Surrogate-model predictions

ML-r2SCAN gives the Br_O-V_O pair in charge state +3 in HfO2 (polar orthorhombic) a migration barrier of 1.62 eV. ML-predicted HSE06 predicts that the Fe interstitial with charge +1 in bixbyite In2O3 has a hopping barrier for long-range diffusion of 0.67 eV. estimated HSE06 predicts that interstitially diffusing Co in charge state +1 in GaP (F-43m) (zinc-blende) has a diffusion barrier of 0.73 eV. ML-HSE06 predicts that interstitial hydrogen diffusion in SiO2 (P3221) (α-quartz, charge -1) has a hopping barrier for long-range diffusion of 0.85 eV. surrogate HSE06 predicts that migration of interstitial selenium in Si3N4 (P63/m) (β-phase, charge 0) has an energy barrier for diffusion (excluding formation) of 0.34 eV. ML-predicted r2SCAN gives mobile interstitial Cl in charge state +3 in α-Al2O3 an activation energy for migration of 2.7 eV. ML-r2SCAN gives Mg on Au moving with a neighbouring V_Au in Au (Fm-3m) (fcc) a migration barrier of 0.55 eV. estimated HSE06 predicts that Ta(i), q = 0 in BAs (zinc-blende) has an activation energy for migration of 2.66 eV. surrogate r2SCAN predicts that mobile interstitial P in the 0 charge state in zinc-blende GaAs has a kinetic barrier to long-range diffusion of 0.7 eV. estimated r2SCAN gives Ge in interstitial configuration in the 0 charge state in WS2 (bulk 2H) a migration barrier of 0.85 eV. surrogate HSE06 predicts that interstitial Sb diffusion in CaF2 (Fm-3m) (fluorite-type, charge +3) has a diffusion barrier of 1.92 eV. ML-predicted r2SCAN gives Fe atom at an interstitial site with charge +3 in SiC (3C) an energy barrier for diffusion (excluding formation) of 2.9 eV. ML-r2SCAN predicts that the Ar interstitial [0] in Y2O3 (bixbyite) has a long-range migration barrier of 1.26 eV. ML-r2SCAN predicts that substitutional Cd on the Ga sublattice diffusing with a Ga vacancy in charge state -4 in GaN (wurtzite) has a rate-limiting migration barrier of 2.19 eV. ML-HSE06 predicts that Ca(i) in the +2 charge state in orthorhombic YF3 has a migration enthalpy of 1.49 eV. ML-estimated r2SCAN predicts that Ni_i(+2) in Cu2O (Pn-3m) (cuprite) has a migration energy of 0.72 eV.